Output of a DFT surrogate (not first-principles results).

Compound & Space group & Theory & Result \\
\hline
Au$_2$MoO$_5$ & P1 & ML-DFT-r2SCAN & largest atom-resolved magnetic moment 0.232 Bohr magnetons \\
alpha-barium pentafluoroaluminate & - & ML-DFT-HSE06 & optical polarizability 5.96 Å³ per formula unit \\